Estimates, from a fitted model

compound | ML-estimated heat conductivity [W/(m K)]
KBeSb: 9
Rb3TaS4: 0.9
Co1.2Rh0.8S3: 6.5
Bi0.005Sr1.995Ta2O7: 1.7
AlIrO3: 16
In(BrO3)3 (P63, No. 173): 1.7
Cs4ZnF6: 0.64
CsScTi2S6: 0.9
Fe1.85La0.15O3 (C2/m, No. 12): 6.2
Tm3Sc2P5: 7.8
Mn2V1.88As0.12O7: 3.1
Mn2MoO4: 3.8
BaSrZn2AgSb3: 1.0
Fe2Se5: 2.6
RbHgTlSe3: 0.38
Cu0.68Ag0.21Cs0.09InTe2: 1.2